These calculated values have been blurred a little, so none is exact.

When a vacancy on the arsenic sublattice next to a silicon atom occupying an arsenic lattice site in zinc-blende BAs (remark: Si_As–v_As(0) can rearrange into a lower defect; Si_As–v_As(-1) can rearrange into a lower defect) is treated with approximate HSE06, the charge-state transition level (0/−) under the CBM is 0.76 eV.
Property: charge-state transition level (−/2−) under the CBM; system: O on S's site next to a vacancy of W in 2H-WS2 (P63/mmc); approximate HSE06 value: about 1.14 eV.
For N on B's site next to interstitial H in h-BN (P63/mmc) (remark: some electrons of N_B–H_i(-3) may be the host's own; N_B–H_i(-3) may not be converged), we find the approximate HSE06 charge-state transition level (2−/3−) under the CBM to be 0.61 eV.
The table lists the approximate HSE06 charge-state transition level (0/−) under the CBM for a molybdenum atom occupying a tungsten lattice site next to a chlorine atom occupying a sulfur lattice site in tungstenite (WS2) (P6_3/mmc) (remark: at or just beyond a band edge in HSE06) as about -0.1 eV.
In approximate HSE06, the charge-state transition level (0/−) under the CBM associated with a silicon atom occupying a hafnium lattice site in monoclinic HfO2 is about 0.67 eV.
According to approximate HSE06, the charge-state transition level (+/0) under the CBM for a hydrogen interstitial next to a nitrogen atom occupying a phosphorus lattice site in InP equals 0.0 eV.
Property: charge-state transition level (2+/+) under the CBM; system: a strontium atom occupying a hafnium lattice site next to a fluorine atom occupying an oxygen lattice site in monoclinic HfO2 (remark: the host may rearrange around F_O–Sr_Hf(+2); a lower state of F_O–Sr_Hf(+2) may be missing; the host may rearrange around F_O–Sr_Hf(+1)); approximate HSE06 value: 5.09 eV.
Checked the approximate HSE06 charge-state transition level (0/−) under the CBM for substitutional nitrogen next to substitutional germanium in cubic diamond (C) and got about 1.37 eV.
At the approximate HSE06 level, the charge-state transition level (0/−) under the CBM for a phosphorus atom occupying a selenium lattice site in 2H-WSe2 (P6_3/mmc) is about 1.2 eV.
Applied to a nitrogen atom occupying an oxygen lattice site next to a gallium atom occupying an indium lattice site in cubic In2O3, approximate HSE06 gives the charge-state transition level (3+/2+) under the CBM as 1.6 eV.
The predicted charge-state transition level (−/3−) under the CBM for Ge on Si's site next to interstitial H in β-Si3N4 (P63/m) (remark: some electrons of Ge_Si–H_i(-3) may be the host's own), using approximate HSE06, is about 0.2 eV.
We consider a germanium atom occupying an aluminum lattice site next to a calcium atom occupying an aluminum lattice site in AlN, for which the approximate HSE06 charge-state transition level (2+/+) under the CBM is about 5.4 eV.
When a silicon atom occupying an aluminum lattice site next to an oxygen atom occupying a nitrogen lattice site in AlN is treated with approximate HSE06, the charge-state transition level (2+/0) under the CBM is about 1.5 eV.
The short answer is that the approximate HSE06 charge-state transition level (2+/+) under the CBM for a tantalum atom occupying a hafnium lattice site next to a strontium atom occupying a hafnium lattice site in ordered Hf0.5Zr0.5O2 (Pc, long-range-ordered alloy) (remark: the host may rearrange around Sr_Hf–Ta_Hf(+2); the host may rearrange around Sr_Hf–Ta_Hf(+1)) is about 4.71 eV.
As for Ba on Hf's site next to Mg on Hf's site in monoclinic HfO2 (P21/c) (remark: the host may rearrange around Ba_Hf–Mg_Hf(-2)), the charge-state transition level (2−/4−) under the CBM with approximate HSE06 comes out at about 3.38 eV.
Our approximate HSE06 estimate of the charge-state transition level (0/2−) under the CBM for a fluorine interstitial next to a nitrogen atom occupying an oxygen lattice site in baddeleyite (ZrO2) (remark: N_O–F_i(0) can rearrange into a lower defect; N_O–F_i can rearrange into a lower defect) is 2.1 eV.
